- monoclinic Sr10As2S7 in No. 14: ML-r2SCAN hole mass 1.31 m_e
- monoclinic RbCoCrF6 (rubidium cobalt chromium fluoride) in No. 12: ML-r2SCAN+U electron effective mass 7.6 electron masses
- orthorhombic Ge5Bi2Se8 in No. 62, Ge–Se exchange defect, charge: 0: ML-r2SCAN+rVV10 energy to exchange two nearby atoms 1.91 eV
- CaDyBi4Sb2 in Imm2: ML-r2SCAN+rVV10 plasma frequency 4.52 eV